{"compound": "Zr–Ta–Y–O glass (27.8 at.% Zr, 3.3 at.% Ta, 2 at.% Y and 66.9 at.% O)", "method": "ML-r²SCAN+rVV10", "remark": "a learned potential made the glass", "tensile modulus [GPa]": 135}
{"compound": "B–Si–O–N glass (24.3 at.% B, 13.6 at.% Si, 59 at.% O and 3.1 at.% N)", "method": "ML-r²SCAN+rVV10", "remark": "a learned potential made the glass", "tensile modulus [GPa]": 37.9}
{"compound": "Zr–Al–Nb–O glass (16.5 at.% Zr, 14.8 at.% Al, 3.9 at.% Nb and 64.9 at.% O)", "method": "ML-r²SCAN+rVV10", "remark": "a learned potential made the glass", "tensile modulus [GPa]": 139}
{"compound": "Zr–Ti–La–O glass (21.4 at.% Zr, 8.8 at.% Ti, 3.7 at.% La and 66 at.% O)", "method": "ML-r²SCAN+rVV10", "remark": "a learned potential made the glass", "tensile modulus [GPa]": 127}
{"compound": "ScFeO glass (atomic ratio Sc:Fe:O = 73:24:3, ρ = 2.291 g/cm³)", "method": "ML-r²SCAN+rVV10", "remark": "a learned potential made the glass", "tensile modulus [GPa]": 65}
{"compound": "amorphous Te84Na16 oxide", "method": "ML-r²SCAN+rVV10", "remark": "a learned potential made the glass", "tensile modulus [GPa]": 42.0}
{"compound": "Zr–Ti–Y–O glass (20.7 at.% Zr, 9.8 at.% Ti, 3.4 at.% Y and 66.1 at.% O)", "method": "ML-r²SCAN+rVV10", "remark": "a learned potential made the glass", "tensile modulus [GPa]": 134}
{"compound": "Al–B–Zr–O glass (27.1 at.% Al, 8.6 at.% B, 3.5 at.% Zr and 60.7 at.% O)", "method": "ML-r²SCAN+rVV10", "remark": "a learned potential made the glass", "tensile modulus [GPa]": 134}
{"compound": "amorphous S82La10Al8 oxynitride with 56% N", "method": "ML-r²SCAN+rVV10", "remark": "a learned potential made the glass", "tensile modulus [GPa]": 72}
{"compound": "amorphous Si65Ta35 oxide", "method": "ML-r²SCAN+rVV10", "remark": "a learned potential made the glass", "tensile modulus [GPa]": 69}
{"compound": "amorphous B73C14H13 at 2.095 g/cm³", "method": "ML-r²SCAN+rVV10", "remark": "a learned potential made the glass", "tensile modulus [GPa]": 262}
{"compound": "amorphous Ta55Zr45 oxide", "method": "ML-r²SCAN+rVV10", "remark": "a learned potential made the glass", "tensile modulus [GPa]": 111}
{"compound": "amorphous Si65Sb18Zr17 oxide", "method": "ML-r²SCAN+rVV10", "remark": "a learned potential made the glass", "tensile modulus [GPa]": 66}
{"compound": "In–Sn–Al–O glass (31.5 at.% In, 5.4 at.% Sn, 1.9 at.% Al and 61.1 at.% O)", "method": "ML-r²SCAN+rVV10", "remark": "a learned potential made the glass", "tensile modulus [GPa]": 112}
{"compound": "W3Si2 glass (ρ = 2.380 g/cm³)", "method": "ML-r²SCAN+rVV10", "remark": "a learned potential made the glass", "tensile modulus [GPa]": 235}
{"compound": "amorphous Zr25Hf6S69", "method": "ML-r²SCAN+rVV10", "remark": "a learned potential made the glass", "tensile modulus [GPa]": 51.5}